Surrogate-model predictions

Formula, Theory, Work of interfacial separation [J/m²]
fcc Cu (111) with a cubic ScAl3 (100) overlayer, ML-predicted r2SCAN+rVV10, 3.12